# ML estimates for materials that may not exist (not first-principles results)

Within ML-DFT (r2SCAN), In2 Os1 (Fddd) is found to have an energy separation between the two lowest conduction bands of 0.26 eV.
Within ML-DFT (r2SCAN), Au8 Mn1 P8 Pt7 S16 (P-1) is found to have an energy separation between the two lowest conduction bands of 0.25 eV.
Ca1 Na2 O6 Te2 (R-3m) was studied in ML-DFT (r2SCAN), where its energy separation between the two lowest conduction bands equals 0.51 eV.
TiOS (P21/m) was studied in ML-r2SCAN+rVV10, where its energy separation between the two lowest conduction bands equals 0.12 eV.
Hg3 Se2 Te1 (C2) was studied in ML-r2SCAN+rVV10, where its energy separation between the two lowest conduction bands equals 1.14 eV.
Lu2Ti2O7 (Fd-3m) was studied in ML-DFT (r2SCAN), where its energy separation between the two lowest conduction bands equals 0.03 eV.
Within ML-DFT (r2SCAN), As1 K2 Na1 O3 Se1 (C2) is found to have an energy separation between the two lowest conduction bands of 1.98 eV.
PdPtS2 (Pmna) was studied in ML-r2SCAN+rVV10, where its energy separation between the two lowest conduction bands equals 1.04 eV.
Within ML-DFT (r2SCAN), F2 Li1 (I4/mcm) is found to have an energy separation between the two lowest conduction bands of 2.52 eV.
Within ML-DFT (r2SCAN), Bi3 Br2 O4 Rb1 (Amm2) is found to have an energy separation between the two lowest conduction bands of 0.62 eV.
Within ML-r2SCAN+rVV10, Al2 Hg1 Te4 (P-42m) is found to have an energy separation between the two lowest conduction bands of 0.42 eV.
Br3 Mg1 Na1 (Cmmm) was studied in ML-r2SCAN+rVV10, where its energy separation between the two lowest conduction bands equals 1.24 eV.
Ag1 O8 P3 (C2/m) was studied in ML-DFT (r2SCAN), where its energy separation between the two lowest conduction bands equals 1.59 eV.
Within ML-r2SCAN+rVV10, In(TeO3)N (Pbca) is found to have an energy separation between the two lowest conduction bands of 0.07 eV.
Bi2 F1 La1 S4 (P4/mmm) was studied in ML-DFT (r2SCAN), where its energy separation between the two lowest conduction bands equals 0.37 eV.
Within ML-DFT (r2SCAN), Li3 Na1 S4 Ti1 (P-43m) is found to have an energy separation between the two lowest conduction bands of 0.00 eV.
Al1 Au1 O6 W1 (P2_1/m) was studied in ML-DFT (r2SCAN), where its energy separation between the two lowest conduction bands equals 0.14 eV.
Within ML-r2SCAN+rVV10, Tl3BiF4Br2 (P21) is found to have an energy separation between the two lowest conduction bands of 0.22 eV.
As1 Sb1 Sr3 (C2/c) was studied in ML-r2SCAN+rVV10, where its energy separation between the two lowest conduction bands equals 0.42 eV.
Within ML-r2SCAN+rVV10, K1 Rb1 S3 Ti1 (Cm) is found to have an energy separation between the two lowest conduction bands of 0.78 eV.
Cu2Bi2ZnSe5 (Pnma) was studied in ML-r2SCAN+rVV10, where its energy separation between the two lowest conduction bands equals 0.00 eV.
Within ML-r2SCAN+rVV10, Rb2 Se5 (P2_12_12_1) is found to have an energy separation between the two lowest conduction bands of 0.03 eV.
ScIn3Se6 (P-1) was studied in ML-r2SCAN+rVV10, where its energy separation between the two lowest conduction bands equals 0.40 eV.
Within ML-DFT (r2SCAN), Ga4CdTe7 (Pmn21) is found to have an energy separation between the two lowest conduction bands of 0.00 eV.
Within ML-DFT (r2SCAN), I1 K1 N12 (C2/c) is found to have an energy separation between the two lowest conduction bands of 0.03 eV.
Bi1 O6 Sb1 W1 (C2) was studied in ML-DFT (r2SCAN), where its energy separation between the two lowest conduction bands equals 0.52 eV.
Within ML-DFT (r2SCAN), Ga5 La3 O14 Pb1 (R3c) is found to have an energy separation between the two lowest conduction bands of 1.15 eV.
Within ML-DFT (r2SCAN), Bi6 Mo2 Se16 Zn1 (C2) is found to have an energy separation between the two lowest conduction bands of 0.10 eV.
Within ML-DFT (r2SCAN), Bi1 Cl1 O1 (R-3m) is found to have an energy separation between the two lowest conduction bands of 1.57 eV.
Within ML-DFT (r2SCAN), Tl2ZnPbF6 (P213) is found to have an energy separation between the two lowest conduction bands of 0.15 eV.
Cu5 Ge4 Hg3 Ni3 S16 Zn1 (P-1) was studied in ML-DFT (r2SCAN), where its energy separation between the two lowest conduction bands equals 0.27 eV.
Ra6HfO8 (Fm-3m) was studied in ML-DFT (r2SCAN), where its energy separation between the two lowest conduction bands equals 0.70 eV.